These calculated values have been blurred a little, so none is exact.

Approximate PBE0 puts the E_bind for (Ge_Y–V_O)^1+ formed from Ge_Y^1+ + V_O^0 (positive = bound) for a complex of the oxygen vacancy and a germanium substitutional on yttrium (V_O–Ge_Y) in cubic Y2O3 at about 2.70 eV.
Checked the approximate r2SCAN relative energy ΔE (Si site, Si atomic layer 6, main interface site = 0) for Tl in place of Ge or Si at the interface of Ge on Si(001) (1.69×10¹⁴ per cm²) and got about 0.4 eV.
The approximate HSE06 number for the energy to transfer the dopant from the Si0.75Ge0.25 interior to the interface of an interfacial Mg_Ge or Mg_Si defect in the Si0.75Ge0.25/Si(110) heterostructure (1.19×10¹⁴ atoms/cm²) (remark: another sort of site lies lower; the alloy is an ordered stand-in) is 0.1 eV.
For a system consisting of a complex of a fluorine substitutional on oxygen and a fluorine substitutional on oxygen (F_O–F_O) in cubic Y2O3 (Ia-3), the approximate r2SCAN (2+/0) charge transition level above the VBM is 3.8 eV.
Result for a complex of hydrogen in an interstitial position and the oxygen vacancy (H_i–V_O) in cubic Y2O3 (Ia-3), approximate HSE06 level, E_bind for (V_O–H_i)^3+ formed from V_O^2+ + H_i^1+ (positive = bound): about -0.55 eV.
According to approximate HSE06, the migration energy (E_m) parallel to [1 0 0] for interstitial sulfur (S_i) diffusion in ordered ferroelectric HfZrO4 (Pc, charge state +2) equals 1.37 eV.
In the case of interstitial iron (Fe_i) diffusion in corundum Al2O3 (R-3c, charge state +3, unpaired electrons: 1) (remark: 1 of the search's elastic bands or relaxations gave no result, which could hide a lower path; If the spin changes on the way, to 3 unpaired electrons, the barrier in r2SCAN in the smaller cell could be as low as 3.35 eV; If the spin changes on the way, to 5 unpaired electrons, the barrier in r2SCAN could be as low as 2.87 eV; In HSE06 the form with 5 unpaired electrons is 0.38 eV lower, and its own barrier is 2.80 eV), the migration energy (E_m) parallel to [0 0 1] from approximate r2SCAN is about 4.0 eV.
As for a film of trigonal MgO2H2(0001) on trigonal HfS2(0001), the electron barrier from HfS2 into MgO2H2 with approximate r²SCAN+rVV10 with HSE06 band edges comes out at about 5.21 eV.
For a vertical BiOCl/GeH heterostructure of monolayers (remark: this method failed a lab check: barrier for holes), the hole barrier from GeH into BiOCl expected from approximate r²SCAN+rVV10 with HSE06 band edges is 3.38 eV.
The work of separation W_sep for Cu(111) on Ta2B(101) (CuAl2 structure), according to approximate r²SCAN+rVV10, is 3.73 J m-2.
The entry for ZrH on ZnO(0001) (remark: this method failed its lab check) records the approximate r²SCAN with HSE06 band edges p-type SBH as 2.3 eV.
In this work, the electron injection barrier shift for S replacing Si in atomic layer 5 of the interface between amorphous Ti0.50(Si,Ge)0.50 and Si0.5Ge0.5 (site 3, coordinated to 1 Ge and 3 Si, wide sample 3) at the approximate HSE06 with spin–orbit coupling level is -0.81 eV.
Note on a complex of a carbon substitutional on oxygen and a carbon substitutional on aluminum (C_O–C_Al) in alpha-Al2O3 (remark: the host may rearrange around C_Al–C_O(+4); a level of C_Al–C_O may be missing): (4+/3+) charge transition level above the VBM with approximate PBE0 is about 1.7 eV.
System: interstitial fluorine (F_i) diffusion in corundum Al2O3 (R-3c, charge state +1) (remark: At the highest saddle the closed shell isn't the lowest electronic state); functional: approximate r2SCAN; three-dimensional diffusion barrier (upper limit): about 2.27 eV.
The predicted migration energy barrier E_m parallel to the (0 0 1) plane for interstitial boron (B_i) diffusion in hexagonal La2O3 (P-3m1, charge state -1, unpaired electrons: 2) (remark: If the spin changes on the way, to 0 unpaired electrons, the barrier in r2SCAN could be as low as 1.32 eV; If the spin changes on the way, to 0 unpaired electrons, the barrier in HSE06 could be as low as 1.39 eV), using approximate r2SCAN, is about 1.2 eV.
Approximate HSE06 E_bind for neutral pair from neutral constituents (positive = bound) for S on O's site next to interstitial Cu in monoclinic HfO2 (P21/c) (remark: a level of S_O–Cu_i may be missing): 1.04 eV.
Property: p-type SBH; system: monolayer HfS2 on Ru(0001) (remark: this method failed a lab check: a barrier's change between two contacts, against spectra); approximate r²SCAN+rVV10 with HSE06 band edges value: 1.4 eV.
